About these data: all values are estimated by a machine-learned model of the named method and are neither calculated nor measured. Some random noise has been added.

Modelling a film of Ta(110) on rhombohedral oxyfluoride-type YOF(0001) with Mg at an areal density of 3.2 nm^-2 at the interface (remark: not checked against measurements) with estimated r2SCAN, one finds that the relaxed work of adhesion is about 0.5 J/m².
At the estimated r2SCAN+rVV10 level, the relaxed separation work (lower of the values for leaving the impurity on the film or on the substrate) for Cu(111) deposited over 0.17 ML of S on MoB2(10-14) (rhombohedral MoB2 structure) (remark: this method has passed no lab check, and failed one on pairs that react) is about 1.6 J/m2.
With estimated r2SCAN+rVV10, the relaxed film-substrate work of separation for the TiAl(101)/Hf-ended orthorhombic perovskite-type SrHfO3(101) junction incorporating 2.3 Cl atoms per square nanometre (remark: this method failed a lab check: a work of adhesion's change between two substrates) is 0.5 J/m².
Note on the interface between Pd(001) and W-ended W2B(001) (CuAl2 structure) containing an amount of B equivalent to 0.78 ML (remark: not checked against measurements): work of separation after relaxation with estimated r2SCAN is 4.20 J/m².
The value we adopt for the estimated r2SCAN+rVV10 relaxed film-substrate work of separation of an interface holding H at an areal density of 2.8 nm^-2 between Ni(001) and Al2O3(11-20) (corundum structure) (remark: this method failed a lab check: a work of adhesion's change between two substrates) is about 1.74 J/m2.
According to estimated r2SCAN+rVV10, the relaxed adhesion energy (work per area to split the interface, minimized over which surface keeps the impurity) for ThO2(111) (fluorite structure) covered first with 2.1 atoms/nm² of F and then with Co(0001) (remark: this method failed a lab check: a work of adhesion's change between two substrates) equals about 0.95 J/m².
Using estimated r2SCAN, we find that the work of separation for Sb(0001) on W2C(111) (ζ-Fe2N structure) with B at a dose of 1.2e15 cm^-2 between them (remark: not checked against measurements) is 0.32 J/m².
Estimated film-substrate work of separation (including relaxation, with the impurity remaining on the surface where it is more stable) for the CuAu(101)/Ta2C(01-11) (anti-CdI2 structure) interface after the addition of H at 0.12 monolayer coverage (remark: not checked against measurements) (estimated r2SCAN): 1.9 J/m2.
The estimated r2SCAN+rVV10 prediction for the relaxed work of separation (cost per unit area of detaching the film, with the impurity on the more favourable face) of Ag(001) deposited over S at a dose of 1.4e15 cm^-2 on ZrO2(100) (polar orthorhombic hafnia structure) (remark: this method failed a lab check: a work of adhesion's change between two substrates) is 0.42 J/m².
The entry for the Cr(110)/sinoite-type Si2N2O(010) boundary decorated with 3.5e14 Cr atoms per square centimetre (remark: this method failed its lab check) records the estimated r2SCAN+rVV10 relaxed work of separation as 2.9 J/m2.
Note on PtCoO2(11-20) (delafossite structure) coated with Fe(110), with 13.0 atoms/nm² of B at the boundary (remark: this method has passed no lab check, and failed one on pairs that react): interfacial work of separation with estimated r2SCAN+rVV10 is 3.4 J/m2.
Note that the estimated r2SCAN+rVV10 relaxed film-substrate work of separation for the W(110)/anti-CdI2-type Nb2C(0001) junction incorporating B at an areal density of 7.1 nm^-2 (remark: this method has passed no lab check, and failed one on pairs that react) is 6.09 J/m².
